trigonal Ca2CdHgF8 (calcium cadmium mercury fluoride) in P312, No. 149, (0001) slab, from the bulk band edges by ML-r2SCAN -> E_vac − E_VBM 8.3 eV
AlAs0.0625P0.9375/In0.25Al0.75As0.25P0.75 on GaAs(001) by ML-HSE06 with spin–orbit coupling (remark: this method failed a lab check) -> valence band discontinuity ΔE_v (positive if higher in the first layer) -0.1 eV
hexagonal ZnO(11-20)/cubic SrTiO3(100) by ML-r²SCAN+rVV10 (remark: this method failed a lab check) -> work of separation W_sep 2.2 J m-2
Ta2B/Si(100) stack, with interfacial Sc by ML-r2SCAN -> interfacial energy σ 0.9 J m-2
monoclinic CsKSb2O4 in C2, No. 5 by ML-r2SCAN -> low-frequency dielectric constant 9
cubic Nb3Ge(111)/orthorhombic perovskite NaMgF3(010) Schottky contact by ML-r²SCAN+rVV10 with HSE06 band edges (remark: this method failed a lab check) -> n-type SBH 2.6 eV
PbSnO3/LaSc0.75Lu0.25O3 on Sr0.5Ca0.5TiO3(001) by an ML model of a dielectric-dependent hybrid with spin–orbit coupling (remark: this method failed a lab check) -> conduction band discontinuity ΔE_c (positive if higher in the second layer) 2.8 eV
amorphous Co90Si10 oxide by ML-r²SCAN with HSE06's shift (remark: a learned potential made the glass; this method failed a lab check) -> estimated Tauc gap 3.7 eV